Estimated by a model fitted to DFT

| crystal | space group | case | method | result |
|---|---|---|---|---|
| ferroelectric orthorhombic hafnium oxide | - | complex of substitutional Zr on the Hf site and a F interstitial | ML-predicted DFT-HSE06 | pairing energy (> 0 is attractive) for Fermi level at the host's own trapped hole's level 0.02 eV |
| zinc oxide | - | complex of substitutional Y on the Zn site and a Li interstitial | surrogate DFT-HSE06 | pairing energy (> 0 is attractive) for p-type limit, E<sub>F</sub> = E<sub>v</sub> -0.39 eV |
| bixbyite In2O3 | Ia-3 | Ca on In's site next to Mo on In's site | surrogate DFT-HSE06 | pairing energy (> 0 is attractive) for neutral pair from neutral constituents 2.67 eV |
| diamond cubic Si | Fd-3m | C on Si's site next to Pd on Si's site | ML-predicted DFT-HSE06 | pairing energy (> 0 is attractive) for C<sub>Si</sub> (q = 0) + Pd<sub>Si</sub> (q = -1) -> (C<sub>Si</sub>–Pd<sub>Si</sub>) (q = -1) 0.52 eV |
| monoclinic ZrO2 | P21/c | F on O's site next to interstitial Li | estimated DFT-HSE06 | pairing energy (> 0 is attractive) for neutral pair from neutral constituents 0.37 eV |
| gallium arsenide | - | complex of substitutional Br on the As site and substitutional Zn on the Ga site | estimated DFT-HSE06 | pairing energy (> 0 is attractive) for Br<sub>As</sub> (q = +2) + Zn<sub>Ga</sub> (q = -1) -> (Br<sub>As</sub>–Zn<sub>Ga</sub>) (q = +1) 0.92 eV |
| ordered Hf<sub>0.5</sub>Zr<sub>0.5</sub>O<sub>2</sub> | Pc | complex of substitutional Sc on the Hf site and a Li interstitial, modeled as an ordered alloy | ML-DFT-HSE06 | pairing energy (> 0 is attractive) for Sc<sub>Hf</sub> (q = 0) + Li<sub>i</sub> (q = +1) -> (Sc<sub>Hf</sub>–Li<sub>i</sub>) (q = +1) 0.24 eV |
| anatase titanium dioxide | - | complex of substitutional C on the O site and substitutional Nb on the Ti site | ML-DFT-HSE06 | pairing energy (> 0 is attractive) for neutral pair from neutral constituents 0.74 eV |
| wurtzite AlN | P63mc | Sc on Al's site next to Te on N's site | ML-estimated DFT-HSE06 | pairing energy (> 0 is attractive) for Sc<sub>Al</sub> (q = 0) + Te<sub>N</sub> (q = +1) -> (Sc<sub>Al</sub>–Te<sub>N</sub>) (q = +1) 0.18 eV |
| alpha-alumina | R-3c | complex of substitutional Li on the Al site and an Al vacancy | surrogate DFT-HSE06 | pairing energy (> 0 is attractive) for Li<sub>Al</sub> (q = -2) + V<sub>Al</sub> (q = 0) -> (Li<sub>Al</sub>–V<sub>Al</sub>) (q = -2) 0.65 eV |
| hexagonal lanthanum oxide | - | complex of an O vacancy and a Li interstitial | ML-predicted DFT-HSE06 | pairing energy (> 0 is attractive) for neutral pair from neutral constituents 0.46 eV |
| beta-Si3N4 | P63/m | interstitial C next to interstitial O | surrogate DFT-HSE06 | pairing energy (> 0 is attractive) for C<sub>i</sub> (q = 0) + O<sub>i</sub> (q = -1) -> (C<sub>i</sub>–O<sub>i</sub>) (q = -1) 2.68 eV |
| aluminum arsenide | - | complex of substitutional N on the As site and a Li interstitial | ML-predicted DFT-HSE06 | pairing energy (> 0 is attractive) for p-type limit, E<sub>F</sub> = E<sub>v</sub> -0.07 eV |
| gallium antimonide | - | complex of substitutional F on the Sb site and substitutional N on the Sb site | ML-predicted DFT-HSE06 | pairing energy (> 0 is attractive) for F<sub>Sb</sub> (q = -2) + N<sub>Sb</sub> (q = 0) -> (F<sub>Sb</sub>–N<sub>Sb</sub>) (q = -2) 0.43 eV |
| beta-Ga2O3 | C2/m | P on Ga's site next to Sn on Ga's site | ML-estimated DFT-HSE06 | pairing energy (> 0 is attractive) for neutral pair from neutral constituents 0.24 eV |
| ZnTe | F-43m | Mo on Zn's site next to a vacancy of Te | surrogate DFT-HSE06 | pairing energy (> 0 is attractive) for Mo<sub>Zn</sub> (q = 0) + V<sub>Te</sub> (q = 0) -> (Mo<sub>Zn</sub>–V<sub>Te</sub>) (q = 0) 0.59 eV |
| 3C-SiC | F-43m | Ge on Si's site next to Te on Si's site | ML-DFT-HSE06 | pairing energy (> 0 is attractive) for Ge<sub>Si</sub> (q = 0) + Te<sub>Si</sub> (q = +2) -> (Ge<sub>Si</sub>–Te<sub>Si</sub>) (q = +2) -0.08 eV |
| germanium | - | complex of a substitutional P atom and a substitutional W atom | ML-predicted DFT-HSE06 | pairing energy (> 0 is attractive) for p-type limit, E<sub>F</sub> = E<sub>v</sub> -0.53 eV |
| magnesium oxide | - | complex of substitutional C on the Mg site and a C interstitial | ML-estimated DFT-HSE06 | pairing energy (> 0 is attractive) for neutral pair from neutral constituents 5.2 eV |
| rhombohedral lanthanum aluminate | - | complex of substitutional Ga on the Al site and a native O interstitial | ML-DFT-HSE06 | pairing energy (> 0 is attractive) for Ga<sub>Al</sub> (q = 0) + O<sub>i</sub> (q = +2) -> (Ga<sub>Al</sub>–O<sub>i</sub>) (q = +2) 0.15 eV |
| ceria (CeO<sub>2</sub>) | - | complex of substitutional N on the O site and a H interstitial | ML-estimated DFT-HSE06 | pairing energy (> 0 is attractive) for neutral pair from neutral constituents 2.63 eV |
| carbon | Fd-3m | complex of a substitutional Be atom and a substitutional Cd atom | estimated DFT-HSE06 | pairing energy (> 0 is attractive) for Be<sub>C</sub> (q = -1) + Cd<sub>C</sub> (q = -1) -> (Be<sub>C</sub>–Cd<sub>C</sub>) (q = -2) 3.54 eV |
| wurtzite GaN | P63mc | interstitial C next to interstitial Cu | ML-predicted DFT-HSE06 | pairing energy (> 0 is attractive) for C<sub>i</sub> (q = 0) + Cu<sub>i</sub> (q = +1) -> (C<sub>i</sub>–Cu<sub>i</sub>) (q = +1) 0.94 eV |
| quartz-type germanium dioxide | - | complex of substitutional S on the O site and substitutional Se on the O site | surrogate DFT-HSE06 | pairing energy (> 0 is attractive) for S<sub>O</sub> (q = 0) + Se<sub>O</sub> (q = 0) -> (S<sub>O</sub>–Se<sub>O</sub>) (q = 0) 0.2 eV |